formula & symmetry & theory & result \\
\hline
(100)-oriented orthorhombic YCu$_{6}$In$_{6}$ surface & Immm & ML-RPBE & RPBE-calculated hydrogen adsorption energy ΔE_H* -0.27 eV \\
(010)-oriented orthorhombic Al$_{5}$As$_{3}$Se$_{3}$ surface & Pmm2 & ML-r2SCAN & r2SCAN-calculated hydrogen adsorption energy ΔE_H 0.13 eV \\
(110)-oriented cubic TlAs surface & F$\bar{4}$3m & ML-r2SCAN & COOH adsorption energy (r2SCAN) -0.13 eV \\
(01$\bar{1}$1)-oriented trigonal SrMg$_{2}$N$_{2}$ surface & P$\bar{3}$m1 & ML-RPBE & RPBE-calculated carbon adsorption energy ΔE_C* 3.36 eV \\